Machine-learning estimates, not calculations

formula, method, remark, work of separation [J m-2]
tetragonal MnGa (001) with a hexagonal V2AlC (0001) overlayer, estimated r2SCAN+rVV10, -, 4.74
orthorhombic BaMgF4 (010) with a cubic IrAs3 (110) overlayer, estimated r2SCAN+rVV10, -, 0.59
hexagonal Ti (0001) with a cubic YMg (100) overlayer, estimated r2SCAN+rVV10, -, 2.79
cubic GeTe (100) with a cubic Pd (100) overlayer, estimated r2SCAN+rVV10, this method failed a lab check: work of separation, 2.85
P63/mmc Mg(10-10) on Fm-3m TaN(100), estimated r2SCAN+rVV10, -, 1.52
Pm-3m TiRe(111) on P63/mmc V2AlC(0001), estimated r2SCAN+rVV10, -, 5.26
Ti (0001)/Ca-terminated orthorhombic perovskite-structured CaSnO3 (010), estimated r2SCAN+rVV10, this method failed a lab check: a work of adhesion's change between two substrates, 2.09
P63/mmc TaS2(0001) on Aem2 Bi2TeO5(100), estimated r2SCAN+rVV10, this method failed a lab check: work of separation, 0.38